Crystal; Functional; Remark; Schottky barrier Φ_n [eV]
film of dicobalt silicide on O-terminated diamond(001); ML-r2SCAN with HSE06 band edges; this method failed a lab check; 3.17
film of titanium trialuminide on gallium nitride (0001); ML-r2SCAN with HSE06 band edges; this method failed a lab check; 0.34
film of NbNi3 on N-terminated diamond(111); ML-r2SCAN with HSE06 band edges; this method failed a lab check; 1.32
film of ScPt3 on silicon(001); ML-r2SCAN with HSE06 band edges; this method failed a lab check; 0.52
Ti2Cu3 on AlN(000-1); ML-r2SCAN with HSE06 band edges; this method failed a lab check; 1.76
film of Zr2Rh on germanium(111); ML-r2SCAN with HSE06 band edges; this method failed a lab check; 0.46
YGe on H-terminated diamond(110); ML-r2SCAN with HSE06 band edges; this method failed a lab check; 4.17
film of VRh on zinc telluride (001); ML-r2SCAN with HSE06 band edges; this method failed a lab check; 1.39
film of V3Ir on InGaP2(001); ML-r2SCAN with HSE06 band edges; this method failed a lab check; 0.81
film of Hf5Sn3 on aluminum arsenide (001); ML-r2SCAN with HSE06 band edges; this method failed a lab check; 0.76
film of LaRu2 on gallium nitride (0001); ML-r2SCAN with HSE06 band edges; this method failed a lab check; 0.50
film of TaRh3 on Ga2AsSb(001); ML-r2SCAN with HSE06 band edges; this method failed a lab check; 0.21
film of CuZn on aluminum arsenide (110); ML-r2SCAN with HSE06 band edges; this method failed a lab check; 0.98
film of diruthenium phosphide on gallium nitride (10-10); ML-r2SCAN with HSE06 band edges; this method failed a lab check; 1.04
film of yttrium dihydride on InGaAs2(001); ML-r2SCAN with HSE06 band edges; this method failed a lab check; -0.34
film of LaZn5 on β-Ga2O3(100); ML-r2SCAN with HSE06 band edges; this method failed a lab check; 0.10
film of TaMoN on AlGaN2(000-1); ML-r2SCAN with HSE06 band edges; this method failed a lab check; 1.92
film of BeAu on zinc telluride (110); ML-r2SCAN with HSE06 band edges; this method failed a lab check; 1.14
film of strontium on AlGaN2(10-10); ML-r2SCAN with HSE06 band edges; this method failed a lab check; 1.84
film of IrSn on germanium(001); ML-r2SCAN with HSE06 band edges; this method failed a lab check; 0.67
PdGe on H-terminated diamond(001); ML-r2SCAN with HSE06 band edges; this method failed a lab check; 4.91
film of TaNi2 on gallium nitride (10-10); ML-r2SCAN with HSE06 band edges; this method failed a lab check; 0.85
film of Ti3Au on silicon(111); ML-r2SCAN with HSE06 band edges; this method failed a lab check; 0.29
film of Nb3Ga on F-terminated diamond(110); ML-r2SCAN with HSE06 band edges; this method failed a lab check; 0.71
film of tantalum hemicarbide on β-Ga2O3(001); ML-r2SCAN with HSE06 band edges; this method failed a lab check; -0.02
film of ZrPt3 on gallium nitride (10-10); ML-r2SCAN with HSE06 band edges; this method failed a lab check; 1.10
film of ZrIr3 on 3C-SiC(110); ML-r2SCAN with HSE06 band edges; this method failed a lab check; 0.65
film of Hf2Au on β-Ga2O3(-201); ML-r2SCAN with HSE06 band edges; this method failed a lab check; -0.33
film of ZrNi3 on InAlAs2(001); ML-r2SCAN with HSE06 band edges; this method failed a lab check; 0.50
film of ZrNi2Ga on boron arsenide (001); ML-r2SCAN with HSE06 band edges; this method failed a lab check; 1.27
film of cobalt distannide on aluminum nitride (0001); ML-r2SCAN with HSE06 band edges; this method failed a lab check; 1.98
film of ZrVSi on silicon(001), with Ir segregation; ML-r2SCAN with HSE06 band edges; this method failed a lab check; 0.40